Machine-learning estimates, not calculations

When Y occupying one Zn site and an empty In lattice site on neighbouring sites in crystalline InGaZnO4, with Ga and Zn ordered in rows is calculated with ML-estimated HSE06, the stabilization energy of the pair in Y_Zn(+1) + v_In(-3) → Y_Zn–v_In(-2) is 1.17 eV.
We ran surrogate HSE06 on the B_Si substitutional defect immediately neighbouring one Cl atom in an interstitial position in 4H-SiC and found that its energy lowering upon pairing, B_Si(0) + Cl_i(+1) → B_Si–Cl_i(+1) is 1.59 eV.
When In substituting for Ge paired with Na at an interstitial site at nearest-neighbour distance in diamond-cubic Ge is calculated with ML-estimated HSE06, the neutral-state association energy is 1.17 eV.
When an extra N atom between lattice sites paired with Hf substituting for Ti at nearest-neighbour distance in anatase TiO2 (I41/amd) is calculated with surrogate HSE06, the binding energy (attraction positive) for Hf_Ti(0) + N_i(+2) → Hf_Ti–N_i(+2) is 0.02 eV.
We ran ML-predicted HSE06 on Y on Si's site next to interstitial Na in α-quartz SiO2 and found that its reaction energy gain for Y_Si(0) + Na_i(+1) → Y_Si–Na_i(+1) is 0.7 eV.
We ran ML-predicted HSE06 on a complex of copper substituting for tungsten and a vacant tungsten site in tungstenite (WS2) (P63/mmc) and found that its Fermi-level-dependent binding energy at the valence band's top is 1.47 eV.
We ran ML-HSE06 on a V_O vacancy beside a F atom occupying an O site in rock-salt MgO and found that its binding energy (Fermi level at the valence band's top) is -0.76 eV.
When the nearest-neighbour pair of C occupying one Hf site and the F interstitial in baddeleyite-type HfO2 is calculated with estimated HSE06, the energy gain upon C_Hf(-4) + F_i(-1) → C_Hf–F_i(-5) is -0.16 eV.
We ran estimated HSE06 on As on C's site next to Sb on C's site in C (Fd-3m) and found that its binding energy for E_F pinned at the valence band's top is -3.7 eV.
When the nearest-neighbour pair of the Cl_i defect and a single Hf atom replacing Al in theta-Al2O3 (C2/m) is calculated with estimated HSE06, the charge-conserving binding energy for Hf_Al(-1) + Cl_i(-1) → Hf_Al–Cl_i(-2) is 0.74 eV.
When a nearest-neighbor pair of an O_i interstitial and a P atom occupying an O site in baddeleyite (ZrO2) is calculated with ML-predicted HSE06, the equilibrium binding energy at the host's own trapped hole's level is 0.5 eV.
We ran ML-predicted HSE06 on beryllium in place of one hafnium atom next to a V_Zr vacancy in HfZrO4 (Pc) (an ordered alloy) and found that its fixed-charge binding energy for Be_Hf(-1) + v_Zr(0) → Be_Hf–v_Zr(-1) is 1.41 eV.